Machine-learning estimates, not calculations

crystal & system & theory & remark & (+1/0) level measured from the valence band maximum [eV] \\
\hline
β-Si3N4 & Sn_Si-Sr_Si complex & ML-estimated HSE06 & shallow levels aren't counted & 0.52 \\